Surrogate-model predictions

TbZn(110) (Pm-3m) on top of InF3(01-12) (R-3c) was studied in estimated r2SCAN+rVV10 (remark: this method failed a lab check: work of separation), where its separation work equals 3 J m⁻².

Within estimated r2SCAN+rVV10, ZnGa2O4(110) (Fd-3m) on top of GdAlO3(100) (Pnma) is found to have a separation work of 1.8 J m⁻².

Within estimated r2SCAN+rVV10, I4/mmm Pt2Si(101) on P63/mmc Dy(0001) is found to have a separation work of 3.9 J m⁻².

Ce(001)/SnO(001) was studied in estimated r2SCAN+rVV10 (remark: this method failed a lab check: a work of adhesion's change between two substrates), where its ideal work of separation (W_sep) equals 0.9 J m⁻².

Within estimated r2SCAN+rVV10, Pm-3m YMg(111) on Pn-3m SiC2N4(111) (remark: this method failed a lab check: work of separation) is found to have a separation work of 1.8 J m⁻².

Within estimated r2SCAN+rVV10, La(0001) (P63/mmc) on top of BaTiO3(010) (Amm2) (remark: this method failed a lab check: work of separation) is found to have a separation work of 1.9 J m⁻².

Within estimated r2SCAN+rVV10, Fm-3m Co2FeSi(100) on I4mm BaSrTi2O6(110) [perovskite (100)] (remark: this method failed a lab check: work of separation) is found to have a separation work of 3.1 J m⁻².

W5Si3(100) (I4/mcm) on top of Mo3Ge(100) (Pm-3n) was studied in estimated r2SCAN+rVV10, where its separation work equals 4.1 J m⁻².

Bi2Ir2O7(111) (Fd-3m) on top of BN(0001) (P63/mmc) was studied in estimated r2SCAN+rVV10 (remark: this method failed a lab check: work of separation), where its separation work equals 0.5 J m⁻².

Within estimated r2SCAN+rVV10, Pm-3m TmAu(110) on Pm-3m CuAu3(110) is found to have a separation work of 3 J m⁻².

C(0001) (P63/mmc) on top of NaHF2(11-20) (R-3m) was studied in estimated r2SCAN+rVV10 (remark: this method failed a lab check: work of separation), where its separation work equals 0.2 J m⁻².

Within estimated r2SCAN+rVV10, Y2C(0001) (R-3m) on top of Cu2HgSiS4(010) (Pmn21) (remark: this method failed a lab check: work of separation) is found to have a separation work of 2.6 J m⁻².